| Formula | Space group | Theory | Rms Fermi velocity [×10⁵ m/s] |
|---|---|---|---|
| SiTe2Se | I4mm, No. 107 | ML-r²SCAN+rVV10 | 7.85 |
| Mn3Ni4Al | Im-3m, No. 229 | ML-r2SCAN | 6.06 |